Machine-learning estimates

Crystal & Functional & Remark & Threshold shift [V] \\
\hline
amorphous SiO2/HfO2 with an oxide layer of 75% Po and 25% B & ML-r²SCAN & a learned potential made the glass; this method failed a lab check; the HfO2 is largely crystalline & -0.895 \\
amorphous SiO2/HfO2 with a mixed-oxide dipole layer (75% Sm, 25% Sc) & ML-r²SCAN & a learned potential made the glass; this method failed a lab check; the HfO2 is largely crystalline & -0.424 \\